Estimates from a network trained on simulations for materials that may not exist:

MoW on amorphous Al2O3 | ML-r²SCAN (remark: a learned potential made the glass) | unrelaxed work of separation 2.34 J/m²
InNi/amorphous Al2O3 | ML-r²SCAN (remark: a learned potential made the glass) | unrelaxed work of separation 0.43 J/m²
Ir3Zr/amorphous HfSiO4 | ML-r²SCAN (remark: a learned potential made the glass) | unrelaxed work of separation 1.77 J/m²
crystalline HfCuN2/amorphous ZrO2 | ML-r²SCAN (remark: a learned potential made the glass) | unrelaxed work of separation 2.50 J/m²
Bi3Hf/amorphous ZrO2 | ML-r²SCAN (remark: a learned potential made the glass) | unrelaxed work of separation 1.17 J/m²
crystalline IrRu on amorphous ZrO2 | ML-r²SCAN (remark: a learned potential made the glass) | unrelaxed work of separation 1.63 J/m²
Y3Hf/amorphous HfSiO4 | ML-r²SCAN (remark: a learned potential made the glass) | unrelaxed work of separation 3.28 J/m²
largely disordered Sr3Ag/amorphous ZrO2 | ML-r²SCAN (remark: a learned potential made the glass) | unrelaxed work of separation 3.24 J/m²
largely disordered Au3Al/amorphous ZrO2 | ML-r²SCAN (remark: a learned potential made the glass) | unrelaxed work of separation 1.74 J/m²
crystalline ZrC on amorphous Al2O3 | ML-r²SCAN (remark: a learned potential made the glass) | unrelaxed work of separation 1.63 J/m²
crystalline Hf3WN4/amorphous ZrO2 | ML-r²SCAN (remark: a learned potential made the glass) | unrelaxed work of separation 1.52 J/m²
crystalline HfTiN2/amorphous SiO2 | ML-r²SCAN (remark: a learned potential made the glass) | unrelaxed work of separation 1.22 J/m²